Estimates from a network trained on simulations for known or invented materials:

a-Ti0.52Nb0.48OxNy (N/(N+O) = 0.18) by ML-DFT (r2SCAN) (remark: a learned potential made the glass) => static relative permittivity εr 31.4
a-Ge0.41Si0.37Ga0.22O1.89 by ML-DFT (r2SCAN) (remark: a learned potential made the glass) => static relative permittivity εr 5.68
a-Zr0.73Ta0.27O2.135 by ML-DFT (r2SCAN) (remark: a learned potential made the glass) => static relative permittivity εr 22.8
amorphous Ga30Ge16Sn54 alloy by ML-DFT (r2SCAN) (remark: a learned potential made the glass) => static relative permittivity εr 25.0
amorphous In74Te26 oxide by ML-DFT (r2SCAN) (remark: a learned potential made the glass) => static relative permittivity εr 16.9
a-Si0.55Zr0.27Al0.18OxNy (N/(N+O) = 0.5) by ML-DFT (r2SCAN) (remark: a learned potential made the glass) => static relative permittivity εr 12.0
a-Si0.46Al0.34B0.1Ti0.1O1.78 by ML-DFT (r2SCAN) (remark: a learned potential made the glass) => static relative permittivity εr 5.70
a-Zr0.3Ge0.26Nb0.25Ba0.19O1.935 by ML-DFT (r2SCAN) (remark: a learned potential made the glass) => static relative permittivity εr 15.4
a-Ge0.44Zn0.41W0.15O1.74 by ML-DFT (r2SCAN) (remark: a learned potential made the glass) => static relative permittivity εr 9.9
a-La0.84Si0.16O1.58 by ML-DFT (r2SCAN) (remark: a learned potential made the glass) => static relative permittivity εr 23.2
a-Al0.44Hf0.36La0.11Mg0.09OxNy (N/(N+O) = 0.23) by ML-DFT (r2SCAN) (remark: a learned potential made the glass) => static relative permittivity εr 15.8
amorphous Hf44Co35La21 oxynitride with 38% N by ML-DFT (r2SCAN) (remark: a learned potential made the glass) => static relative permittivity εr 22.1
a-B0.58Mg0.19Al0.16Sr0.07O1.37 by ML-DFT (r2SCAN) (remark: a learned potential made the glass) => static relative permittivity εr 6.23
amorphous Zr55La45 oxide by ML-DFT (r2SCAN) (remark: a learned potential made the glass) => static relative permittivity εr 24.7
a-Si0.75Bi0.25OxNy (N/(N+O) = 0.13) by ML-DFT (r2SCAN) (remark: a learned potential made the glass) => static relative permittivity εr 7.8
a-Si0.53La0.47O1.765 by ML-DFT (r2SCAN) (remark: a learned potential made the glass) => static relative permittivity εr 13.3
a-Zr0.93La0.07OxNy (N/(N+O) = 0.42) by ML-DFT (r2SCAN) (remark: a learned potential made the glass) => static relative permittivity εr 28.9
a-W0.86Ga0.14O2.79 by ML-DFT (r2SCAN) (remark: a learned potential made the glass) => static relative permittivity εr 9.9
a-Si0.86Al0.14OxNy (N/(N+O) = 0.65) by ML-DFT (r2SCAN) (remark: a learned potential made the glass) => static relative permittivity εr 7.5
a-Zr0.49Ga0.35Hf0.16O1.825 by ML-DFT (r2SCAN) (remark: a learned potential made the glass) => static relative permittivity εr 18.7
amorphous Ge17Sb25Te41Se17 by ML-DFT (r2SCAN) (remark: a learned potential made the glass) => static relative permittivity εr 33.7
amorphous Ta49Ti41Zr10 oxide by ML-DFT (r2SCAN) (remark: a learned potential made the glass) => static relative permittivity εr 23.1
amorphous Sn71In25Ga4 oxide by ML-DFT (r2SCAN) (remark: a learned potential made the glass) => static relative permittivity εr 14.9
amorphous In46Sn40Se8Zn6 oxide by ML-DFT (r2SCAN) (remark: a learned potential made the glass) => static relative permittivity εr 15.1